Machine-learning estimates, not calculations

* 4H-SiC, Ga_C-Si_C pair: ML-estimated HSE06 (remark: shallow levels aren't counted) thermodynamic charge transition level (+1/0) from the valence band 1.16 eV
* ferroelectric orthorhombic HfO2, substitutional Ti on the Hf site with one Be atom in place of a host Hf atom as its nearest neighbour: ML-estimated HSE06 (remark: shallow levels aren't counted) transition level above valence band (-2/-3) 4.16 eV